| crystal | space group | system | theory | ΔEf [eV] |
|---|---|---|---|---|
| KAl2SbO6 | P21/m | neutral O vacancy, O-rich | ML-r2SCAN meta-GGA | 3.70 |
| BaGaBSe4 | P4/nbm, tetragonal | neutral missing Se atom (VSe), μ_Se at the Se-rich limit | ML-r²SCAN+rVV10 | 2.73 |
| RhNbO4 | P-421m, tetragonal | neutral missing Nb atom (VNb), μ_Nb at the Nb-rich limit | ML-r2SCAN meta-GGA | 11.71 |
| Ga2AlN3 | Cmc21, orthorhombic | neutral missing N atom (VN), μ_N at the N-rich limit | ML-r²SCAN+rVV10 | 4.67 |
| Zn2B2O5 | P-1, triclinic | neutral missing O atom (VO), μ_O at the O-rich limit | ML-r2SCAN meta-GGA | 5.32 |
| LaBi2O4Cl | P4/mmm, tetragonal | neutral missing Bi atom (VBi), μ_Bi at the Bi-rich limit | ML-r2SCAN meta-GGA | 5.93 |
| Nb5Ag4Sn4 | I4/m, tetragonal | neutral missing Nb atom (VNb), μ_Nb at the Nb-rich limit | ML-r2SCAN meta-GGA | 1.48 |
| Mg3AsN | Pm-3m, cubic | neutral missing N atom (VN), μ_N at the N-rich limit | ML-r2SCAN meta-GGA | 4.27 |